Within ML-r2SCAN meta-GGA, LuSe7O15 [C2] is found to have a predicted band-gap energy of 0.04 eV.
Within ML-RPBE, a (510)-oriented surface of Fe-Ga compound Fe7Ga3 [C2/m] is found to have a RPBE adsorption energy of O of -0.35 eV.
Within ML-r2SCAN+rVV10, Cd2SbBr [Cm] (remark: without LO-TO splitting) is found to have a highest phonon wavenumber at q = 0 (without LO–TO splitting) of 189 cm-1.
Within ML-r2SCAN+rVV10, 1L α-In2Se3 (octahedral In down)/Au(100) is found to have a work of separation without relaxation of 0.85 J/m².
an Ir(111)/YVO4(100) stack was studied in ML-r2SCAN+rVV10 (remark: this method failed a lab check), where its ideal work of separation (W_sep) equals 0.88 J/m².
Within ML-r2SCAN, quasi-harmonic to first order, Sr4GeN4 [P-1] is found to have a r2SCAN-calculated average linear thermal expansivity at T = 300 K of 10.0 ppm/°C.
the Sc-Rh-Pt compound Sc5RhPt2 [Pbam] was studied in ML-r2SCAN meta-GGA, where its predicted band-gap energy equals 0.00 eV.
A (20-1)-oriented surface of aluminum sulfide Al5S8 [C2/m] was studied in an ML model of the study of adsorption in HSE06 (starting from r2SCAN's structures), where its H adsorption energy (HSE06) equals -1.02 eV.